Predictions of a model fitted to DFT for known or invented materials (not first-principles results)

With ML-r2SCAN+rVV10, we obtain for amorphous Si20.1La13.5Mg2.9O63.4 (remark: a learned potential made the glass) an elastic modulus of 77 GPa. With ML-r²SCAN, we obtain for amorphous Fe47Ta28Y25 (remark: a learned potential made the glass; the modulus is about 15% above a fully relaxed glass's) an elastic modulus of 76 GPa. With ML-r2SCAN+rVV10, we obtain for amorphous Si0.444B0.125N0.431:H (28 at.% H, mass density 2.419 g cm⁻³) (remark: a learned potential made the glass) an elastic modulus of 137 GPa. Calculations on amorphous nickel-tungsten-silicon (75 at.% Ni, 14 at.% W and 11 at.% Si) with ML-r²SCAN (remark: a learned potential made the glass; the modulus is about 15% above a fully relaxed glass's) yield an elastic modulus of 146 GPa. Calculations on amorphous zirconium-tungsten-boron (62 at.% Zr, 24 at.% W and 14 at.% B) with ML-r²SCAN (remark: a learned potential made the glass; the modulus is about 15% above a fully relaxed glass's) yield an elastic modulus of 99 GPa. With ML-r2SCAN+rVV10, we obtain for amorphous tantalum-zirconium-tellurium-selenium (12 at.% Ta, 10 at.% Zr, 7 at.% Te and 71 at.% Se) (remark: a learned potential made the glass) an elastic modulus of 25.0 GPa. With ML-r2SCAN+rVV10, we obtain for amorphous Ge41Se53Te6 (remark: a learned potential made the glass) an elastic modulus of 22.6 GPa. Calculations on amorphous Zr27.5Sr8.7O63.8 with ML-r2SCAN+rVV10 (remark: a learned potential made the glass) yield an elastic modulus of 109 GPa. With ML-r²SCAN, we obtain for amorphous Fe92P8 (remark: a learned potential made the glass; the modulus is about 15% above a fully relaxed glass's) an elastic modulus of 146 GPa. With ML-r2SCAN+rVV10, we obtain for amorphous Ta15.4Hf8.7W4.9O70.9 (remark: a learned potential made the glass) an elastic modulus of 83 GPa. With ML-r2SCAN+rVV10, we obtain for amorphous lanthanum-germanium-sulfur (10 at.% La, 9 at.% Ge and 81 at.% S) (remark: a learned potential made the glass) an elastic modulus of 16.1 GPa. Calculations on amorphous Si29P5.5O53.1N12.4 with ML-r2SCAN+rVV10 (remark: a learned potential made the glass) yield an elastic modulus of 90 GPa. Calculations on amorphous Ti60B19Si15Ca6 oxide with ML-r2SCAN+rVV10 (remark: a learned potential made the glass) yield an elastic modulus of 88 GPa. Calculations on amorphous Si53N32C15 at 2.881 g/cm³ with ML-r2SCAN+rVV10 (remark: a learned potential made the glass) yield an elastic modulus of 247 GPa. With ML-r2SCAN+rVV10, we obtain for amorphous P20.3Nb6.6Ta1.7O71.4 (remark: a learned potential made the glass) an elastic modulus of 60 GPa. With ML-r2SCAN+rVV10, we obtain for amorphous Ti16Hf10Si7.3O66.7 (remark: a learned potential made the glass) an elastic modulus of 111 GPa. With ML-r2SCAN+rVV10, we obtain for amorphous Te81Mg19 oxide (remark: a learned potential made the glass) an elastic modulus of 48.0 GPa. Calculations on amorphous Ga42Ti30La20Hf8 oxide with ML-r2SCAN+rVV10 (remark: a learned potential made the glass) yield an elastic modulus of 104 GPa. With ML-r²SCAN, we obtain for amorphous iron-niobium-boron (68 at.% Fe, 20 at.% Nb and 12 at.% B) (remark: a learned potential made the glass; the modulus is about 15% above a fully relaxed glass's) an elastic modulus of 150 GPa. Calculations on amorphous zirconium-titanium-silicon-boron (37 at.% Zr, 11 at.% Ti, 36 at.% Si and 16 at.% B) with ML-r²SCAN (remark: a learned potential made the glass; the modulus is about 15% above a fully relaxed glass's) yield an elastic modulus of 155 GPa. Calculations on amorphous Mo56Ca34B10 oxynitride with 42% N with ML-r2SCAN+rVV10 (remark: a learned potential made the glass) yield an elastic modulus of 81 GPa. Calculations on amorphous Ba22Si18.7O59.3 with ML-r2SCAN+rVV10 (remark: a learned potential made the glass) yield an elastic modulus of 50.4 GPa. Calculations on amorphous Ge42Si21Se37 with ML-r2SCAN+rVV10 (remark: a learned potential made the glass) yield an elastic modulus of 47.2 GPa. With ML-r2SCAN+rVV10, we obtain for amorphous Ti85Zr9Al6 oxide (remark: a learned potential made the glass) an elastic modulus of 128 GPa.